Estimates, from a fitted model

For each compound: ML-estimated room-temperature thermal conductivity [W m⁻¹ K⁻¹]; ML-estimated melting point [K]; ML-estimated formation enthalpy [eV per atom]; ML-estimated Debye temperature [K]; ML-estimated Young modulus [GPa]
B3 Ca4 Er1 S10: 1.4, 1322, -1.59, 327, 61
As1 Cl3 F6 W1: 1.0, 355, -1.88, 157, 15.7
palladium bromide (PdBr): 8, 759, -0.36, 158, 30.9
Ag2 Ca2 H9 Na1 Ni1: 2.2, 855, -0.26, 392, 72
H18 Mo1 O12: 1.8, 402, -1.12, 342, 24.2
CsTiVO5: 1.8, 1396, -2.78, 384, 97
cesium potassium platinum bromide (Cs₂KPtBr₅): 0.47, 824, -1.50, 117, 15.8
Fe1 Sn1 Te3: 1.5, 917, -0.21, 162, 40.5
gold nickel oxide (Au₁.₉₈Ni₀.₀₂O₃): 10, 1058, -0.06, 262, 110
Cu₃Sb₀.₉₂As₀.₀₈S₄: 3.0, 928, -0.29, 304, 72
manganese vanadium sulfide (MnV₄S₈): 2.8, 1398, -1.08, 356, 91
strontium thallium cadmium bromide (Sr₂TlCdBr₇): 0.37, 806, -1.78, 144, 26.0
AgPSe2: 0.76, 775, -0.14, 179, 37.6
zinc germanide (Zn₀.₃₉Ge₀.₆₁): 22, 624, 0.01, 293, 82
copper cobalt tin sulfide (CuCo₀.₂₁Sn₁.₇₉S₄): 1.3, 1030, -0.50, 274, 68
Se1 Si1 Sr3: 0.9, 1590, -1.13, 245, 49.3